Q: What does ML-r2SCAN+rVV10 with HSE06 band edges give for a film of ilmenite-type CaSnO3(01-12) on cubic BaSnO3(100)?
A: The valence band offset (CaSnO3 relative to BaSnO3) is -0.33 eV.